Machine-learning estimates, not calculations

estimated r2SCAN+rVV10 gives I4/mmm Pa(110) on I-42d CuInSe2(101) (remark: this method failed a lab check: work of separation) a work of separation of 2.6 J/m^2.
estimated r2SCAN+rVV10 gives the face-centered cubic Pd(110)/tetragonal InGaSb2(100) [zincblende (110)] interface (remark: this method failed a lab check: work of separation) a work of separation of 2.9 J/m^2.
estimated r2SCAN+rVV10 predicts that P-3m1 SiTe2(0001) on Pmc21 ScAlN2(010) [wurtzite (10-10)] (remark: this method failed a lab check: work of separation) has a work of separation of 1 J/m^2.
estimated r2SCAN+rVV10 predicts that P-4m2 InGaAs2(100) [zincblende (110)] on Pn-3m Cu2O(110) has a work of separation of 1.4 J/m^2.
estimated r2SCAN+rVV10 gives the hexagonal Zn(0001)/cubic PbTe(110) interface (remark: this method failed a lab check: work of separation) a work of separation of 0.6 J/m^2.
estimated r2SCAN+rVV10 gives P6/mmm LaGa2(0001) on P-3m1 Ni2In3(0001) a work of separation of 2.6 J/m^2.
estimated r2SCAN+rVV10 predicts that the hexagonal NbB2(10-11)/trigonal Sb2Te(0001) interface has a work of separation of 0.9 J/m^2.
estimated r2SCAN+rVV10 gives RuAl(110) on ZrSi2(001) (C49 structure) (remark: this method has passed no lab check, and failed one on pairs that react) a work of separation of 3.7 J/m^2.